Estimates, from a fitted model

For each compound: ML-estimated volume per atom [Å³]; ML-estimated bulk modulus [gigapascals]; ML-estimated Debye temperature Θ_D [K]; ML-estimated highest phonon frequency [THz]
Rb3TlTeS9: 29.0 17.5 174 13.1
SmCsMo<sub>2</sub>O<sub>8</sub>: 17.01 49.3 259 28.3
Ba4Sn3Br2: 37.2 30.6 177 4.62
NdP<sub>2</sub>Mo<sub>3</sub>O<sub>22</sub>: 17.02 27.3 277 39.0
Sr<sub>2</sub>AlO<sub>3</sub>FeAs: 15.02 98 380 18.9
CsAuSe2O8: 16.57 22.4 194 27.6
Ba<sub>2</sub>(BO<sub>3</sub>)I: 22.3 41.3 208 42.2
CuCs<sub>6</sub>C<sub>6</sub>O<sub>4</sub>Cl: 25.1 20.5 163 57.2
SrCe2MnTe5: 31.6 42.1 180 5.74
KMgO<sub>2</sub>: 14.16 70 483 19.9
ZnReH<sub>4</sub>C<sub>4</sub>N<sub>2</sub>O<sub>4</sub> (P2<sub>1</sub>/c, no. 14): 12.06 21.9 277 91.9
Cs3AlSiS5: 31.3 18.0 162 19.7
AsCl4: 28.7 8.6 149 13.5
PrI3O12: 15.19 47.6 280 26.8
YPt5Ge: 16.58 191 269 7.06
Cs<sub>2</sub>Mn<sub>3</sub>P<sub>12</sub>O<sub>18</sub>: 15.24 47.5 384 32.9
Nb<sub>6</sub>K<sub>2</sub>VCl<sub>18</sub>: 23.1 27.7 219 12.7
BaBe13: 10.98 89 833 25.4
CaTa<sub>0.06</sub>Ru<sub>1.94</sub>O<sub>6</sub>: 12.43 97 382 19.9
AuSe<sub>3</sub>Br<sub>3</sub>O<sub>9</sub>: 18.67 17.2 169 27.9
K<sub>2</sub>Si<sub>3</sub>Pd<sub>2</sub>: 24.5 35.5 242 15.8
NaTi<sub>9</sub>H<sub>8</sub>BrO<sub>22</sub>: 11.02 81 479 67.5
ErCu10Si2: 12.90 135 362 10.7
TiSb2O6F2: 12.91 71 416 27.9